Surrogate-model predictions

compound, theory, remark, work of separation [J/m²]
Im-3m Mo(110) on I4/mcm Fe2B(001), ML-predicted r2SCAN+rVV10, -, 5.4
tetragonal Ti5Se4 (110) covered by α-Ta (110), ML-predicted r2SCAN+rVV10, -, 2.4
hexagonal Re (0001) covered by orthorhombic TiSi (210), ML-predicted r2SCAN+rVV10, -, 4.4
Na (110) in contact with B-terminated MgB2 (0001), ML-predicted r2SCAN+rVV10, "this method has passed no lab check, and failed one on pairs that react", 2.2
cubic ZnTe (100) covered by cubic LuRh2 (100), ML-predicted r2SCAN+rVV10, this method failed a lab check: work of separation, 1.9
cubic BaSe (100) covered by monoclinic Y2GeO5 (10-1), ML-predicted r2SCAN+rVV10, -, 1.1
cubic MgPd (100) covered by orthorhombic Ni2Si (100), ML-predicted r2SCAN+rVV10, -, 3.6
rhombohedral TlBiTe2 (0001) covered by α-Ta (100), ML-predicted r2SCAN+rVV10, this method failed a lab check: work of separation, 2.1
perovskite KTaO3 (110) covered by face-centered cubic Pt (110), ML-predicted r2SCAN+rVV10, this method failed a lab check: work of separation, 1.5
P6/mmm HfB2(10-11) on Fd-3m LuIr2(110), ML-predicted r2SCAN+rVV10, -, 4.5
tetragonal Cu2ZnGeSe4 (001) covered by tetragonal BiOI (001), ML-predicted r2SCAN+rVV10, -, 0.4
tetragonal Rb2CaH4 (001) covered by hexagonal LiO (10-12), ML-predicted r2SCAN+rVV10, -, 0.7
P4/mbm V3B2(201) on Fm-3m AgBr(100), ML-predicted r2SCAN+rVV10, this method failed a lab check: work of separation, 1.7
tetragonal Ir3Si (001) covered by B2 NdHg (110), ML-predicted r2SCAN+rVV10, -, 3.6
P4/mbm Nb3B2(111) on Pnma Ni2Ge(101), ML-predicted r2SCAN+rVV10, -, 4.2
cubic Fe (100) covered by cubic Nb3Pt (110), ML-predicted r2SCAN+rVV10, -, 5
P4/nmm CaHBr(001) on R-3m NaLuS2(10-14), ML-predicted r2SCAN+rVV10, -, 0.5
Pm-3m TlCl(100) on I4/mcm Ba3SiO5(001), ML-predicted r2SCAN+rVV10, -, 1.1
tetragonal YPO4 (110) covered by trirutile-type MgTa2O6 (100), ML-predicted r2SCAN+rVV10, -, 1.7
cubic Laves phase YRh2 (100) covered by hexagonal Ti (10-11), ML-predicted r2SCAN+rVV10, -, 4.5
cubic GaN (110) covered by tetragonal CdSnAs2 (101), ML-predicted r2SCAN+rVV10, -, 0.7
R-3m Bi2Te2S(0001) on Pnnm FeSe2(010), ML-predicted r2SCAN+rVV10, -, 0.3
tetragonal GeO2 (101) covered by cubic ScAl3 (110), ML-predicted r2SCAN+rVV10, this method failed a lab check: work of separation, 3.2
orthorhombic ScGe2 (010) covered by orthorhombic Ag3Sn (001), ML-predicted r2SCAN+rVV10, -, 1.7
orthorhombic Ca3SiO (100) covered by tetragonal NbP (103), ML-predicted r2SCAN+rVV10, this method failed a lab check: work of separation, 1.4
A15 W (111) covered by face-centered cubic Pb (111), ML-predicted r2SCAN+rVV10, -, 3.2
Pm-3m TmTl(100) on P6/mmm AlB2(10-11), ML-predicted r2SCAN+rVV10, -, 2.8
P-6m2 MoP(10-11) on P-6m2 TaN(10-10), ML-predicted r2SCAN+rVV10, -, 2.5
Fm-3m Pt(110) on I-42d AgGaS2(101), ML-predicted r2SCAN+rVV10, this method failed a lab check: work of separation, 2.2
I4/m Ti5Te4(100) on Cmmm BiTi8O7(010), ML-predicted r2SCAN+rVV10, -, 0.6
cubic pyrochlore Ca2Ta2O7 (100) covered by tetragonal Cu2CdSnS4 (103), ML-predicted r2SCAN+rVV10, -, 0.7
P63/mmc Ta2AlC(0001) on P63/mcm Hf5Si3(0001), ML-predicted r2SCAN+rVV10, -, 5